Machine-learning estimates, not calculations

formula  space group  case  theory  result
tetragonal strontium titanate  -  O vacancy neighboring the C interstitial (V_O–C_i)  ML-predicted hybrid DFT (HSE06)  association energy (energy released on pairing) for (V_O-C_i)^0 from V_O^+2 + C_i^-2 1.18 eV
wurtzite gallium nitride  -  Li dopant on a Ga site neighboring a Se dopant on a N site (LiGa–SeN)  ML-predicted hybrid DFT (HSE06)  association energy (energy released on pairing) for (Li_Ga-Se_N)^+1 from Li_Ga^0 + Se_N^+1 1.33 eV
anatase titanium dioxide  -  B dopant on a Ti site neighboring a Ti vacancy (BTi–VTi)  ML-hybrid DFT (HSE06)  association energy (energy released on pairing) for (B_Ti-V_Ti)^-1 from B_Ti^-1 + V_Ti^0 0.66 eV
2H-molybdenum disulfide  -  In dopant on a Mo site neighboring a Re dopant on a Mo site (InMo–ReMo)  ML-estimated hybrid DFT (HSE06)  association energy (energy released on pairing) for (In_Mo-Re_Mo)^0 from In_Mo^-1 + Re_Mo^+1 0.43 eV
diamond (carbon)  -  F interstitial neighboring the Na interstitial (F_i–Na_i)  ML-hybrid DFT (HSE06)  association energy (energy released on pairing) for (F_i-Na_i)^0 from F_i^-1 + Na_i^+1 1.62 eV
cubic gallium arsenide  -  F dopant on an As site neighboring a Ga antisite on the As site (FAs–GaAs)  surrogate hybrid DFT (HSE06)  association energy (energy released on pairing) for (F_As-Ga_As)^+2 from F_As^+2 + Ga_As^0 0.53 eV
ceria (CeO2)  -  Lu dopant on a Ce site neighboring the N interstitial (Lu_Ce–N_i)  ML-estimated hybrid DFT (HSE06)  association energy (energy released on pairing) for (Lu_Ce-N_i)^+2 from Lu_Ce^-1 + N_i^+3 1.19 eV
alpha-quartz SiO2  P3221  interstitial F next to interstitial O  ML-hybrid DFT (HSE06)  association energy (energy released on pairing) for (F_i-O_i)^-1 from F_i^-1 + O_i^0 0.91 eV
zincblende aluminum arsenide  -  Li interstitial neighboring the O interstitial (Li_i–O_i)  ML-estimated hybrid DFT (HSE06)  association energy (energy released on pairing) for Fermi level at the valence band maximum 0.3 eV
HfO2  Pca21  Mo on Hf's site next to Ta on Hf's site  estimated hybrid DFT (HSE06)  association energy (energy released on pairing) for Fermi level at the conduction band minimum -1.8 eV
α-Al2O3  R-3c  B on Al's site next to Ba on Al's site  ML-estimated hybrid DFT (HSE06)  association energy (energy released on pairing) for (B_Al-Ba_Al)^0 from B_Al^0 + Ba_Al^0 1.38 eV
α-beryllium oxide  -  Li dopant on a Be site neighboring a Ta dopant on a Be site (LiBe–TaBe)  ML-estimated hybrid DFT (HSE06)  association energy (energy released on pairing) for (Li_Be-Ta_Be)^-3 from Li_Be^-1 + Ta_Be^-2 -0.92 eV
Si2N2O  Cmc21  Be on Si's site next to Re on Si's site  ML-estimated hybrid DFT (HSE06)  association energy (energy released on pairing) for (Be_Si-Re_Si)^+1 from Be_Si^-1 + Re_Si^+2 2.54 eV
ZB indium phosphide  -  Nb dopant on an In site neighboring a W dopant on an In site (NbIn–WIn)  ML-estimated hybrid DFT (HSE06)  association energy (energy released on pairing) for (Nb_In-W_In)^+2 from Nb_In^+1 + W_In^+1 0.09 eV
cubic boron arsenide  F-43m  Li dopant on a B site neighboring an As vacancy (LiB–VAs)  ML-hybrid DFT (HSE06)  association energy (energy released on pairing) for (Li_B-V_As)^+1 from Li_B^0 + V_As^+1 2.36 eV
zircon-type ZrSiO4  -  H interstitial neighboring the vanadium interstitial  ML-hybrid DFT (HSE06)  association energy (energy released on pairing) for (H_i-vanadium_i)^+3 from H_i^+1 + vanadium_i^+2 -0.57 eV